Machine-learning estimates, not calculations

orthorhombic YGe(001)/bcc Na(100) / ML-estimated r2SCAN+rVV10 / W_sep: 0.75 J/m^2
trigonal Sc2C(0001)/chalcopyrite CuAlTe2(103) / ML-estimated r2SCAN+rVV10 (remark: this method failed a lab check: work of separation) / W_sep: 2 J/m^2
chalcopyrite-type CuPN2(101)/tetragonal Sr2TiO4(001) / ML-estimated r2SCAN+rVV10 / W_sep: 1.5 J/m^2
α2-Ti3Al(10-10)/orthorhombic IrSi(011) / ML-estimated r2SCAN+rVV10 / W_sep: 4.16 J/m^2
orthorhombic Cu3Sn(100)/cubic TlBr(110) / ML-estimated r2SCAN+rVV10 (remark: this method failed a lab check: work of separation) / W_sep: 0.58 J/m^2
orthorhombic Cu2SnTe3(010)/cubic NdSe(100) / ML-estimated r2SCAN+rVV10 / W_sep: 0.93 J/m^2
rhombohedral BaNiF6(10-10)/cubic LiCl(100) / ML-estimated r2SCAN+rVV10 / W_sep: 0.29 J/m^2
Ag(111)–molybdite-type MoO3(100) interface / ML-estimated r2SCAN+rVV10 (remark: this method failed a lab check: a work of adhesion's change between two substrates) / W_sep: 0.78 J/m^2
V(110)–thortveitite-type Y2Si2O7(111) interface / ML-estimated r2SCAN+rVV10 (remark: this method failed a lab check: a work of adhesion's change between two substrates) / W_sep: 1.81 J/m^2
cubic Fe4N(100)/fcc Pt(100) / ML-estimated r2SCAN+rVV10 / W_sep: 6.41 J/m^2
tetragonal Ti5Te4(110)/orthorhombic Gd3GaO6(110) / ML-estimated r2SCAN+rVV10 (remark: this method failed a lab check: work of separation) / W_sep: 0.84 J/m^2
cubic FeRh(100)/β′-TaRu(101) / ML-estimated r2SCAN+rVV10 / W_sep: 4.11 J/m^2
β-W(100)/cubic NbC(100) / ML-estimated r2SCAN+rVV10 / W_sep: 4.11 J/m^2
Ca(111)–rhenium diboride-type ReB2(11−20) interface / ML-estimated r2SCAN+rVV10 (remark: this method has passed no lab check, and failed one on pairs that react) / W_sep: 2.98 J/m^2
tetragonal SrAu2O4(110)/antifluorite K2S(111) / ML-estimated r2SCAN+rVV10 / W_sep: 1.28 J/m^2
hexagonal LaZn5(0001)/cubic Ir(100) / ML-estimated r2SCAN+rVV10 / W_sep: 4.68 J/m^2